crystal	method	remark	unrelaxed work of separation [J/m²]
a-Al2O3 covered by Tl, with 4.5 O/nm² at the interface	ML-r2SCAN meta-GGA	a learned potential made the glass	2.02
a-ZrO2 covered by AgTc	ML-r2SCAN meta-GGA	a learned potential made the glass	0.63
a-ZrO2 covered by crystalline Rh3Ti, with 2 O/nm² at the interface	ML-r2SCAN meta-GGA	a learned potential made the glass	3.53
ZrTc on amorphous HfO2	ML-r2SCAN meta-GGA	a learned potential made the glass	3.37
AgPt on amorphous ZrO2 with 7 O/nm² between them	ML-r2SCAN meta-GGA	a learned potential made the glass	2.53
Y3La on amorphous ZrO2	ML-r2SCAN meta-GGA	a learned potential made the glass	4.52
a-ZrO2 covered by W3Pt	ML-r2SCAN meta-GGA	a learned potential made the glass	2.99
a-ZrO2 covered by W3Ca	ML-r2SCAN meta-GGA	a learned potential made the glass	2.85